None of the values below was calculated or measured; each is a machine-learned estimate of what the named method would yield. Some random noise has been added.

The surrogate hybrid DFT (HSE06) prediction for the binding energy (positive if they attract) (between neutral defects) of a B_i-Zn_i pair in gallium(III) phosphide is about 1.6 eV.
Within surrogate hybrid DFT (HSE06), the neutral binding energy (referenced to the two isolated neutral defects, positive if pairing is favoured) for the copper-on-Mo substitution and substitutional bromine on the S site side by side in monolayer MoS₂ comes to 2.7 eV.
Property: binding energy (positive if they attract) (between neutral defects); system: a nearest-neighbor Mn_{i}–B_{i} pair in AlAs; surrogate hybrid DFT (HSE06) value: about 2.6 eV.
Density functional theory with surrogate hybrid DFT (HSE06) puts the binding energy Eb (positive means attraction) for neutral defects for the vacancy-Au pair (V_Al–Au_i) in θ-Al2O3 at 7.57 eV.
The binding energy (positive if they attract) (between neutral defects) obtained with surrogate hybrid DFT (HSE06) for the C_Ga–Ba_Ga pair in beta-gallium(III) oxide is about 3.82 eV.
For the boron-on-W substitution and one hafnium atom adsorbed on the sheet on neighbouring sites in monolayer WSe₂ (remark: all defects neutral), the defect-pair binding energy at the surrogate hybrid DFT (HSE06) level of theory is 4.41 eV.
When calcium at the copper position adjacent to iron at the copper position in cuprite red copper oxide is treated with surrogate hybrid DFT (HSE06), the binding energy (positive if they attract) (between neutral defects) is 0.99 eV.
The surrogate hybrid DFT (HSE06) value of the binding energy (positive if they attract) (between neutral defects) for interstitial F next to interstitial W in Si2N2O (Cmc21) is 5.1 eV.
The value we adopt for the surrogate hybrid DFT (HSE06) binding energy (energy cost of separating the pair) for neutral pair from neutral constituents of interstitial B next to interstitial W in zinc-blende CdTe (F-43m) is 3.84 eV.
The short answer is that the surrogate hybrid DFT (HSE06) binding energy (positive if they attract) (between neutral defects) for interstitial Zr next to interstitial Zr in beta-Si3N4 (P63/m) is 0.8 eV.
